Estimated by a model fitted to DFT

| Formula | Symmetry | Case | Theory | Result |
|---|---|---|---|---|
| tetragonal SnO | - | C interstitial migration, +2 charge state | surrogate DFT-HSE06 | migration barrier 1.17 eV |
| β-Ga₂O₃ | C2/m | In dopant on a Ga site neighboring a Ga-on-O antisite defect | ML-DFT-HSE06 | binding energy (positive if they attract) (Ga_O(-1) + In_Ga(0) → Ga_O–In_Ga(-1)) 0.11 eV |